Surrogate-model predictions

At the estimated r2SCAN+rVV10 level, P63/mmc Ru(0001) deposited on I-42m Cu2ZnGeSe4(101) (remark: this method failed a lab check: work of separation) shows a work of separation per unit area of 2.7 J m-2.
According to estimated r2SCAN+rVV10, I41/amd Mg2NF(001) deposited on Pm-3m CsPbCl3(100) has a work of separation per unit area of 0.7 J m-2.
According to estimated r2SCAN+rVV10, R-3m PdCoO2(0001) deposited on Pm-3m NdB6(111) has a work of separation per unit area of 4.28 J m-2.
According to estimated r2SCAN+rVV10, P-1 Te3SeO8(001) deposited on R-3m RbDyS2(10-11) has a work of separation per unit area of 0.4 J m-2.
At the estimated r2SCAN+rVV10 level, P6222 NbGe2(10-10) deposited on Fm-3m Rh2P(110) shows a work of separation per unit area of 3.01 J m-2.
According to estimated r2SCAN+rVV10, P63/mmc Cr2AlC(0001) deposited on Immm CsS(010) (remark: this method failed a lab check: work of separation) has a work of separation per unit area of 1.59 J m-2.
According to estimated r2SCAN+rVV10, P4/mcc TaTe4(100) deposited on P42/mnm Bi2MgO6(110) (remark: this method failed a lab check: work of separation) has a work of separation per unit area of 1.04 J m-2.
According to estimated r2SCAN+rVV10, P63/mmc Zr(10-11) deposited on Fm-3m TaC(100) has a work of separation per unit area of 3.82 J m-2.
At the estimated r2SCAN+rVV10 level, I-4 Ni3P(110) deposited on C2/m SrBi2O4(100) (remark: this method failed a lab check: work of separation) shows a work of separation per unit area of 0.63 J m-2.
At the estimated r2SCAN+rVV10 level, Pn-3m SiC2N4(100) deposited on I4/mmm OsAl2(001) shows a work of separation per unit area of 1.25 J m-2.
At the estimated r2SCAN+rVV10 level, Pnma MoGe2(101) deposited on Pm-3n V3Sn(100) shows a work of separation per unit area of 3.61 J m-2.
According to estimated r2SCAN+rVV10, Pnma Ni2Si(001) deposited on Pm-3m FeNi3(100) has a work of separation per unit area of 4.77 J m-2.
At the estimated r2SCAN+rVV10 level, Ti(0001) on Al2SiO5(001) (andalusite structure) (remark: this method failed a lab check: a work of adhesion's change between two substrates) shows an interface separation energy of 2.17 J m-2.
At the estimated r2SCAN+rVV10 level, Pm-3m Ni3Ge(110) deposited on Pm-3m PdCu3(110) shows a work of separation per unit area of 4.7 J m-2.
According to estimated r2SCAN+rVV10, Cmcm VB(111) deposited on R-3m YOF(0001) (remark: this method failed a lab check: work of separation) has a work of separation per unit area of 0.74 J m-2.
At the estimated r2SCAN+rVV10 level, Ir(111)/HfC(001) (rock salt type) (remark: this method has passed no lab check, and failed one on pairs that react) shows an interface separation energy of 3.65 J m-2.
According to estimated r2SCAN+rVV10, Pm-3m BaNbO3(111) deposited on Immm V3B4(001) has a work of separation per unit area of 2.52 J m-2.
At the estimated r2SCAN+rVV10 level, P4/mmm CuAu(001) deposited on P-3m1 Ta2C(01-11) shows a work of separation per unit area of 3.75 J m-2.
According to estimated r2SCAN+rVV10, Fm-3m Ir(111) on F-43m GaN(111)B (remark: this method failed a lab check: work of separation) has a work of separation per unit area of 2.88 J m-2.
At the estimated r2SCAN+rVV10 level, P213 PtAl(111) on P3121 IrGe4(0001) shows a work of separation per unit area of 2.9 J m-2.
At the estimated r2SCAN+rVV10 level, P-3m1 Co2AlSi2(01-11) on I4/mmm Ba2PbO4(001) (remark: this method failed a lab check: work of separation) shows a work of separation per unit area of 1.46 J m-2.
According to estimated r2SCAN+rVV10, Pm-3m SmRh(111) on I4/mmm NbPd3(112) has a work of separation per unit area of 3.41 J m-2.
At the estimated r2SCAN+rVV10 level, P63/mmc V2GaC(0001) on P-3m1 SrMg2As2(0001) (remark: this method failed a lab check: work of separation) shows a work of separation per unit area of 2.17 J m-2.
At the estimated r2SCAN+rVV10 level, I4/mcm Ta2Ni(110) deposited on C2/m SrBi2O4(100) (remark: this method failed a lab check: work of separation) shows a work of separation per unit area of 2.48 J m-2.
According to estimated r2SCAN+rVV10, P4/mmm FePd(101) deposited on P42/mnm IrO2(101) has a work of separation per unit area of 3.5 J m-2.
At the estimated r2SCAN+rVV10 level, I4/mmm In(001) deposited on Pm-3n V3Si(100) shows a work of separation per unit area of 2.42 J m-2.
According to estimated r2SCAN+rVV10, In(101)/OsO2(110) (rutile type) (remark: this method has passed no lab check, and failed one on pairs that react) has an interface separation energy of 1.74 J m-2.
At the estimated r2SCAN+rVV10 level, P63/mmc SrIn2P2(10-10) deposited on I4/mmm Tb2O2Te(103) shows a work of separation per unit area of 0.6 J m-2.
According to estimated r2SCAN+rVV10, P4/nmm TaMoN(001) on P63/mmc Hf(10-10) has a work of separation per unit area of 3.28 J m-2.
At the estimated r2SCAN+rVV10 level, C2/m TaAs2(20-1) deposited on Ccce AuSn4(010) shows a work of separation per unit area of 0.99 J m-2.
According to estimated r2SCAN+rVV10, P63/mmc Hf(0001) deposited on Fm-3m NbN(100) has a work of separation per unit area of 3.87 J m-2.
According to estimated r2SCAN+rVV10, Im-3m W(100) on C2/m Pt3Si(10-1) has a work of separation per unit area of 5.18 J m-2.